Estimated by a model fitted to DFT

## hexagonal Ta2AlC(0001)/hexagonal Tc(10-11)
ML-estimated r²SCAN+rVV10 results
work of separation: 6.2 J/m^2

## orthorhombic ScGe2(010)/hexagonal Zr5Al3C(10-10)
ML-estimated r²SCAN+rVV10 results
work of separation: 3.52 J/m^2

## P63/mmc V2GaC(0001) on P3121 GeO2(10-10)
ML-estimated r²SCAN+rVV10 results
remark: this method failed a lab check: work of separation
work of separation: 4.34 J/m^2

## SiC(110) [F-43m]/hexagonal InN(10-10)
ML-estimated r²SCAN+rVV10 results
work of separation: 2.36 J/m^2

## orthorhombic Ru5Si3(100)/fcc Au(110)
ML-estimated r²SCAN+rVV10 results
work of separation: 2.97 J/m^2

## cubic FeRh(100)/orthorhombic CsCuO(010)
ML-estimated r²SCAN+rVV10 results
remark: this method failed a lab check: work of separation
work of separation: 0.54 J/m^2

## tetragonal BaS3(100)/rhombohedral InF3(11-20)
ML-estimated r²SCAN+rVV10 results
work of separation: 1.2 J/m^2

## tetragonal CdSiAs2(101)/tetragonal ZnGeAs2(101)
ML-estimated r²SCAN+rVV10 results
work of separation: 1.02 J/m^2

## Ru(0001) on a corundum-structured Al2O3(0001) substrate
ML-estimated r²SCAN+rVV10 results
remark: this method failed a lab check: a work of adhesion's change between two substrates
work of separation: 1.17 J/m^2

## Heusler Co2MnGe(110)/tetragonal RuIn3(101)
ML-estimated r²SCAN+rVV10 results
remark: this method failed a lab check: work of separation
work of separation: 2.71 J/m^2

## Pm-3m NbIr3(110) on Fdd2 Y3Ge5(011)
ML-estimated r²SCAN+rVV10 results
work of separation: 3.99 J/m^2

## cubic DyH2(111)/bcc V(111)
ML-estimated r²SCAN+rVV10 results
work of separation: 2.56 J/m^2

## tetragonal CoPt(001)/tetragonal FePt(101)
ML-estimated r²SCAN+rVV10 results
work of separation: 4.43 J/m^2

## bcc Mo(110)/tetragonal CuAlS2(110)
ML-estimated r²SCAN+rVV10 results
remark: this method failed a lab check: work of separation
work of separation: 2.19 J/m^2

## TiN(001) on a SrSnO3(001) substrate
ML-estimated r²SCAN+rVV10 results
remark: this method failed a lab check: a work of adhesion's change between two substrates
work of separation: 2.12 J/m^2

## B27-TiB(210)/hexagonal WS2(0001)
ML-estimated r²SCAN+rVV10 results
remark: this method failed a lab check: work of separation
work of separation: 0.75 J/m^2

## CsCl-type NdCd(110)/cubic LaPd3(100)
ML-estimated r²SCAN+rVV10 results
work of separation: 3.12 J/m^2

## rhombohedral Ti5Al2C3(0001)/orthorhombic SrSn(001)
ML-estimated r²SCAN+rVV10 results
work of separation: 1.94 J/m^2

## Pm-3n V3Sn(100) on I4/mcm W5Si3(100)
ML-estimated r²SCAN+rVV10 results
work of separation: 3.61 J/m^2

## hexagonal Be(0001)/rhombohedral InF3(01-12)
ML-estimated r²SCAN+rVV10 results
remark: this method failed a lab check: work of separation
work of separation: 0.68 J/m^2

## cubic MgAg(100)/cubic BeSe(100)
ML-estimated r²SCAN+rVV10 results
remark: this method failed a lab check: work of separation
work of separation: 1.07 J/m^2

## I-43m Pd16S7(110) on Cmcm Hf3AlN(001)
ML-estimated r²SCAN+rVV10 results
work of separation: 4.05 J/m^2

## cubic Laves phase PrPt2(100)/half-Heusler VFeSb(100)
ML-estimated r²SCAN+rVV10 results
remark: this method failed a lab check: work of separation
work of separation: 3.25 J/m^2

## rhombohedral RbTmO2(10-11)/GaSe(0001) [P6_3/mmc]
ML-estimated r²SCAN+rVV10 results
work of separation: 0.26 J/m^2